Properties predicted by machine learning for real and hypothetical materials (not first-principles results):

CoCr$_4$O$_8$Zn (space group F$\bar{4}$3m) was studied in ML-r2SCAN+U, where its effective mass of holes equals 5.5 m₀.
Within ML-r2SCAN+rVV10 with HSE06 band edges, Li$_2$O(111) on a Ge(110) substrate, coincidence cell 2 is found to have a valence band offset ΔE$_v$ (positive if lower in Ge) of -1.35 eV.
LiK2PdF5 (space group P4/mbm) was studied in ML-DFT (r2SCAN), where its effective mass of holes equals 17.8 m₀.
CsMgLuS3 (space group Cmcm) was studied in ML-DFT (r2SCAN), where its average lattice thermal conductivity κ$_L$ at 300 K without isotope scattering (Boltzmann transport equation, r2SCAN) equals 2.26 W m-1 K-1.